* Tl2PbCeSe4 (space group P2/m, no. 10): ML-r2SCAN+rVV10 net magnetization 0.000 μB/atom